Al9 Ba2 Cu2 Ni1 Pt12 Y4 [R3m]; ML-DFT (r2SCAN); ΔEf: -1.0 eV/atom
Al1 Au3 Bi2 [Pm]; ML-DFT (r2SCAN); ħω_p: 5.9 eV
amorphous Al23Ga10Lu67; ML-r2SCAN+rVV10 (remark: a learned potential made the glass); mass density (ρ): 9.7 g cm⁻³
C1 Ta4 Zn2 [Pbam]; ML-DFT (r2SCAN); shear modulus of elasticity: 100 GPa